Values estimated by a neural network for materials that may not exist (not simulated directly):

ML-r²SCAN+rVV10 and r²SCAN run on Zn3SSe2 (Cc) finished: largest energy harvesting figure of merit e31,f²/ε = 0.00 GPa
ML-r²SCAN run on MgZrRh₂Bi₂ (I4̄2d) finished: largest energy harvesting figure of merit e31,f²/ε = 0.46 GPa
ML-r²SCAN+rVV10 and r²SCAN run on Ra₂OSe (Pmn2₁) finished: largest energy harvesting figure of merit e31,f²/ε = 3.17 GPa
ML-r²SCAN run on FeHfTe (F4̄3m) finished: largest energy harvesting figure of merit e31,f²/ε = 1.70 GPa
ML-r²SCAN+rVV10 and r²SCAN run on K₃TaTe₂S₂ (Fmm2) finished: largest energy harvesting figure of merit e31,f²/ε = 0.54 GPa
ML-r²SCAN run on K₂ZnSiO₄ (Pc) finished: largest energy harvesting figure of merit e31,f²/ε = 6.92 GPa
ML-r²SCAN run on rubidium hydrogen sulfate (RbHSO₄) (P1) finished: largest energy harvesting figure of merit e31,f²/ε = 0.35 GPa
ML-r²SCAN and HSE06 run on BaCu(SO₃)₂ (Pmn2₁) finished: largest energy harvesting figure of merit e31,f²/ε = 1.04 GPa
ML-r²SCAN run on CdAg₂F₈ (I422) finished: largest energy harvesting figure of merit e31,f²/ε = 0.00 GPa
ML-r²SCAN run on SbOF3 (P2) finished: largest energy harvesting figure of merit e31,f²/ε = 1.34 GPa
ML-r²SCAN+rVV10 and r²SCAN run on YAuSe₂ (Ima2) finished: largest energy harvesting figure of merit e31,f²/ε = 4.95 GPa
ML-r²SCAN run on SrAl₄S₇ (Pmn2₁) finished: largest energy harvesting figure of merit e31,f²/ε = 1.19 GPa